# Output of a DFT surrogate for possibly hypothetical materials (not simulated directly)

tetragonal ScCrCoRu (P4mm) was studied in ML-r²SCAN, where its interband ε2 (0.5 eV) equals 51. CdMgPdSn2 (P4/nmm) was studied in ML-r²SCAN, where its interband ε2 (0.5 eV) equals 75. monoclinic ordered MnZr0.5Ti0.5N2 (P2/m) was studied in ML-r²SCAN, where its interband ε2 (0.5 eV) equals 16.6. tetragonal Sr3In12NiAg12Sn2 (P4_2/nmc) was studied in ML-r²SCAN, where its interband ε2 (0.5 eV) equals 124. Within ML-r²SCAN, Sc3In4Ge (I4/mcm) is found to have an interband ε2 (0.5 eV) of 83. SrCaBa6 (Amm2) was studied in ML-r²SCAN, where its interband ε2 (0.5 eV) equals 52. Within ML-r²SCAN, orthorhombic La3Mg3ZrAl9 (Cmm2) is found to have an interband ε2 (0.5 eV) of 60. Within ML-r²SCAN, orthorhombic Mg6Si5Ga (Cmmm) is found to have an interband ε2 (0.5 eV) of 51. hexagonal La2AgAl3 (P6_3/mmc) was studied in ML-r²SCAN, where its interband ε2 (0.5 eV) equals 64. Within ML-r2SCAN+rVV10, monoclinic NbSnPd2S7 (P2/m) is found to have an interband ε2 (0.5 eV) of 12.5. tetragonal La5Sc4Pt4 (I4/m) was studied in ML-r²SCAN, where its interband ε2 (0.5 eV) equals 79. monoclinic ordered HfGe0.5Sn0.5 (P2_1/m) was studied in ML-r²SCAN, where its interband ε2 (0.5 eV) equals 64. tetragonal RhCu2Au (I4/mmm) was studied in ML-r²SCAN, where its interband ε2 (0.5 eV) equals 61. orthorhombic Y3Ag4Si4 (Immm) was studied in ML-r²SCAN, where its interband ε2 (0.5 eV) equals 28.9. orthorhombic Y3Cu2Al9 (Immm) was studied in ML-r²SCAN, where its interband ε2 (0.5 eV) equals 61. HfZr12Zn2Bi (Cmmm) was studied in ML-r²SCAN, where its interband ε2 (0.5 eV) equals 93.